At the ML-r²SCAN+rVV10 level, P-3m1 MgCl2(0001) on Im-3m Mo(110) (remark: this method failed a lab check) shows a work of separation of 0.41 J/m².
At the ML-r²SCAN+rVV10 level, monoclinic ZnSiO3(110) on top of tetragonal W2B(001) (remark: this method failed a lab check) shows a work of separation of 2.43 J/m².
According to ML-r²SCAN+rVV10, hexagonal Zr(10-11) on top of high-temperature BaGeO3(001) (remark: this method failed a lab check) has a work of separation of 1.55 J/m².
At the ML-r²SCAN+rVV10 level, P4/nmm ThOTe(001) on P-4m2 Si3Ge(110) [diamond structure (100)] (remark: this method failed a lab check) shows a work of separation of 0.62 J/m².
According to ML-r²SCAN+rVV10, tetragonal Pd4S(110) on top of hexagonal Hf5Si3(10-10) (remark: this method failed a lab check) has a work of separation of 5.11 J/m².
According to ML-r²SCAN+rVV10, P4/mcc TaTe4(100) on P4/nmm PrSF(001) (remark: this method failed a lab check) has a work of separation of 0.29 J/m².
At the ML-r²SCAN+rVV10 level, body-centered cubic Li(110) on top of monoclinic TaON(100) (remark: this method failed a lab check) shows a work of separation of 2.09 J/m².
According to ML-r²SCAN+rVV10, I41/amd Sn(100) on I4/mmm Sr3Ti2O7(001) (remark: this method failed a lab check) has a work of separation of 0.65 J/m².